CuAg3Te2P6S6 [Cc]; ML-r²SCAN+rVV10; bulk modulus B0: 37 GPa
amorphous Si₈₃Ge₁₇; an ML model of a learned potential; mass density (ρ): 4.0 g/cm3
Nb₁₄PtSn [Cmmm]; ML-r2SCAN meta-GGA; heat of formation: -0.1 eV per atom
LiAlO₂ (lithium aluminate) [R3̄m]; ML-r2SCAN meta-GGA; αV/3 at 300 K: 14 ppm/K
Y₄CoAl [F4̄3m]; ML-r2SCAN meta-GGA (remark: without LO-TO splitting); top zone-centre optical mode: 240 cm-1
Ba₃ZnO₄ [I4̄3d]; ML-r2SCAN meta-GGA; conduction-band effective mass: 0.6 m0
ScSb₂ [Cmcm]; ML-r2SCAN meta-GGA; room-temperature resistivity: 28 μΩ cm
amorphous Sb₃₆Te₃₅Ge₂₄W₅; ML-r²SCAN+rVV10 (remark: a learned potential made the glass); mass density (ρ): 5.9 g/cm3
amorphous Se₆₉Ge₂₂As₅Te₄; ML-r²SCAN+rVV10 (remark: a learned potential made the glass); elastic modulus: 14 GPa
ScGa₂In₃ [P4mm]; ML-r2SCAN meta-GGA; Drude plasma energy ħΩ_p: 5.7 eV
Lu₂Si₂Se₇(110) surface [P2₁/c], from the bulk band edges; ML-r2SCAN meta-GGA; E_vac − E_VBM: 6.3 eV
Mg₂RuCl₆ [R3̄]; ML-r²SCAN+rVV10; conduction-band effective mass: 6 m0
amorphous Si81La14Al5 oxynitride with 76% N; ML-r2SCAN meta-GGA (remark: a learned potential made the glass); ε(0): 11
Rb₃TlNd₄Te₈(0001) surface [R3̄m], from the bulk band edges; ML-HSE06 hybrid DFT (remark: 4f levels left out); E_vac − E_VBM: 2.6 eV
interface of InP₀.₅₆₂₅Sb₀.₄₃₇₅ with In₀.₁₂₅Al₀.₈₇₅Sb grown on In₀.₂₅Al₀.₇₅Sb(110); ML-HSE06 + SOC (remark: this method failed a lab check); Ec(In₀.₁₂₅Al₀.₈₇₅Sb) - Ec(InP₀.₅₆₂₅Sb₀.₄₃₇₅): 1.2 eV
TiCo2Si2 [I4/mmm]; ML-r2SCAN meta-GGA; G: 108 GPa
C10H8NiCuO11 [C2/c]; ML-r²SCAN+rVV10; conduction-band effective mass: 13 m0
ML PdS₂/TiS₂; ML-r²SCAN+rVV10 with HSE06 band edges (remark: this method failed a lab check); electron injection barrier: 1.6 eV
Pb₂Mn₂CrO₉ [P1̄]; ML-r²SCAN+U; heat of formation: -1.7 eV per atom
ScSbS [Pnma], neutral antimony monovacancy, Sb-rich regime; ML-r²SCAN+rVV10; defect formation enthalpy ΔHf: 0.2 eV
SrGd₂O₄(001) (Pnma) with a FeNi₃(110) (Pm3̄m) overlayer, fit 2; ML-r²SCAN+rVV10 (remark: this method failed a lab check); separation work: 1.7 J/m^2
Mn₄RuGa₅ [P4/m], Ru/Ga site exchange, charge: 0; ML-r2SCAN meta-GGA; energy cost of swapping two nearby atoms: 1.0 eV
NaTm(SO₄)₂(201̄) surface [P2₁/m]; ML-r2SCAN meta-GGA (remark: 4f levels left out); E_vac − E_VBM: 7.8 eV
amorphous P₀.₈₇Ba₀.₁₃O₀.₆₅N₁.₁; ML-r²SCAN+rVV10 (remark: a learned potential made the glass); mass density (ρ): 3.3 g/cm3